Machine-learning estimates for real and hypothetical materials (not simulated directly):

[ML-RPBE] Mg2Mn3O8 (space group C2/m), (100) surface: ΔE_H (RPBE) = -0.11 eV
[ML-r²SCAN+rVV10 with HSE06 band edges] Li₂S(110) (Fm3̄m)/WSe₂(0001) (P6₃/mmc) interface: valence band offset (Li₂S relative to WSe₂) = -0.87 eV
[ML-DFT-HSE06] barium copper gallium phosphide BaCuGaP₂ (space group P3m1): predicted bandgap energy = 0.06 eV
[ML-r²SCAN+rVV10] Ge₀.₄₂La₀.₂₅Sc₀.₁₉Zn₀.₁₄O₀.₅₀₅N₀.₇₅₇ glass (remark: a learned potential made the glass): density = 5.28 g/cm3
[ML-DFT-r2SCAN] Cr2CO4 (space group Fddd), neutral O vacancy, O-rich: energy of formation = 4.78 eV
[ML-r²SCAN with HSE06 band edges] SrBiO3 (space group R-3), F on O's site, in the growth that favours it most (remark: further charges may be stable): defect formation energy at mid-gap = 0.57 eV
[ML-DFT-r2SCAN] SrAs₂O₆ (space group C2/c): ion-clamped dielectric constant (r²SCAN) = 3.02
[ML-r²SCAN+U] MnGeO₄ (space group Pmn2₁), (0 1 0)-oriented surface: valence band maximum below the vacuum level = 8.01 eV
[ML-DFT-r2SCAN] yttrium vanadium cobalt germanide YVCo₁₄Ge₇ (space group I4₁/acd): ΔH_f = -0.16 eV atom⁻¹
[ML-r²SCAN+rVV10] Zr₄AlPd₄Mg₄ intermetallic (space group P4̄3m): modulus of rigidity = 34.7 GPa
[ML-HSE06 + SOC] InAs/Ga₀.₆₈₇₅In₀.₃₁₂₅As heterojunction on a (001) InAs substrate (remark: this method failed a lab check): conduction band offset (In₀.₃₁₂₅Ga₀.₆₈₇₅As relative to InAs) = 0.08 eV
[ML-DFT-r2SCAN] Sc2TiAs3 (space group P-6): average linear thermal expansion coefficient at room temperature = 10.6 ppm/K